Machine-learning estimates, not calculations

Formula	Symmetry	System	Functional	Migration barrier [eV]
zinc-blende ZnSe	F-43m	migration of the carbon interstitial, 2- charge state	surrogate HSE06 hybrid DFT	1.15
rock-salt ZrN	Fm-3m	migration of the Al_N–V_N pair	ML-estimated r2SCAN meta-GGA	4.24
wurtzite BeO	P6_3mc	migration of the carbon interstitial, neutral charge state	ML-HSE06 hybrid DFT	1.95
garnet Y3Al5O12	Ia-3d	migration of the cadmium interstitial, 2+ charge state	ML-predicted r2SCAN meta-GGA	0.69